Learned estimates of DFT results for materials that may not exist

Calculations on the orthorhombic WP₂(021)/cubic AlAs(110) interface with ML-r²SCAN+rVV10 with HSE06 band edges (remark: this method failed a lab check) yield a Schottky barrier Φ_n of 0.79 eV.

With an ML model of the study of a defect (r²SCAN, against HSE06's band edges, with one trapped carrier's self-interaction removed), we obtain for a Hᵢ center in GeCl₂ (germanium dichloride) (space group Fdd2, no. 43) (remark: further charges may be stable) a defect formation energy (DFE) with E_F at the center of the band gap, under defect-favoring growth conditions of 1.60 eV.

Calculations on ordered K₁.₅Li₀.₅SO₄ (space group P1̄, no. 2) with ML-r2SCAN yield a hole effective mass of 14.7 m_0.

With an ML model of a dielectric-dependent hybrid+SOC, we obtain for KTaO₃/LaScO₃, strained to LSAT (001) (remark: this method failed a lab check) a conduction-band offset (LaScO₃ minus KTaO₃) of 2.68 eV.

Calculations on GdGa3(BO3)4 (space group R32) with ML-r2SCAN (remark: without LO-TO splitting) yield a highest optical phonon frequency at Γ of 1339 cm⁻¹.

With ML-r²SCAN+rVV10 with HSE06 band edges, we obtain for cubic CaF₂(110) covered by orthorhombic MgB₄(001) a valence-band offset (MgB₄ minus CaF₂) of 6.45 eV.

Calculations on the orthorhombic NbB(001)/tetragonal CaGeN₂(100) interface with ML-r²SCAN+rVV10 with HSE06 band edges (remark: this method failed a lab check) yield a Schottky barrier Φ_n of 1.86 eV.

Calculations on the Hf₄CuSi₄/AlN(0001) metal-semiconductor junction with ML-r²SCAN with HSE06 band edges (remark: this method failed a lab check) yield a Schottky barrier Φ_n of 2.42 eV.

With ML-r2SCAN, we obtain for AlH₆LiRb₂(111) (space group Fm3̄m, no. 225) a specific surface energy of 0.32 J m⁻².

Calculations on MgO₃Ru (space group Im3̄, no. 204) with ML-r²SCAN+U yield a modulus of rigidity of 92 GPa.

With ML-r2SCAN, we obtain for Hf₂₁N₂₄Te₁₆Ti₁₄(111) (space group P1̄, no. 2) a specific surface energy of 0.87 J m⁻².

Calculations on C5H6BrClN4 (space group C2/c) with ML-r²SCAN+rVV10 yield a m_e* of 5.2 m_0.

Calculations on BFeGaMg₂ (space group P2₁/m, no. 11) with ML-r2SCAN yield a ΔH_f of -0.05 eV atom⁻¹.

With ML-r2SCAN, we obtain for AgGaMgTe₃(010) (space group Cm, no. 8) a specific surface energy of 0.30 J m⁻².

With ML-r²SCAN, quasi-harmonic to first order, we obtain for Mg4Pd5Zn (space group P4/mmm) an average linear CTE at 300 K (r2SCAN) of 15.2 ppm/K.

Calculations on amorphous 91.9TiO₂–5.9Bi₂O₃–2.2La₂O₃ (mol%) with ML-r²SCAN+rVV10 (remark: a learned potential made the glass) yield a material density of 4.76 g/cm3.

With ML-r²SCAN+rVV10, we obtain for Na2CdSiTeS3 (space group Cm) an isotopically pure average lattice thermal conductivity at 300 K (r2SCAN, BTE) of 0.92 W/(m·K).

Calculations on CS₂SeY₄(100) (space group P2/m, no. 10) with ML-r2SCAN yield a work function Φ of 3.02 eV.

Calculations on S and Se on each other's sites in Y5SeS5 (space group C2/m) (charge: 0) with ML-r2SCAN yield a formation energy of a close antisite pair of -0.09 eV.

Calculations on C₁₀H₈FeN₄O₂ (space group P1̄, no. 2) with ML-r²SCAN+rVV10 yield a hole effective mass of 15.1 m_0.

With ML-HSE06+SOC, we obtain for Si0.625Ge0.375/Si0.21875Ge0.65625Sn0.125 on Si(001) (remark: this method failed a lab check) a conduction-band offset (Si₀.₂₁₈₇₅Ge₀.₆₅₆₂₅Sn₀.₁₂₅ minus Si₀.₆₂₅Ge₀.₃₇₅) of 0.06 eV.

With ML-r2SCAN, we obtain for a V_Pd⁰ center in HoIrPd (space group Imma, no. 74) (Pd-rich growth conditions) an E_form of 1.97 eV.

With ML-r2SCAN, we obtain for AuPd₁₄SnTi₈ (space group Cmmm, no. 65) a B_0 of 174 GPa.

Calculations on the (11-20) surface of KBiP2S6 (space group R3) (from the bulk band edges) with ML-HSE06 yield an IP of 6.56 eV.